A fitted model's guesses for known or invented materials (not first-principles results).

amorphous La51Ta25Nb16Al8 oxide was studied in ML-r²SCAN+rVV10 (remark: a learned potential made the glass), where its mean bond length equals 2.276 Å. Within ML-r2SCAN, Sr2AlSbO6 (I4/m) is found to have a binding energy per atom relative to free atoms (SOC included) of 5.46 eV/atom.